Estimates from a network trained on simulations for real and hypothetical materials (not first-principles results).

Formula & Space group & Functional & Plasma energy ħω_p [eV] \\
\hline
monoclinic Sr$_3$Au$_8$In$_3$ & C2/m & ML-r²SCAN & 3.99 \\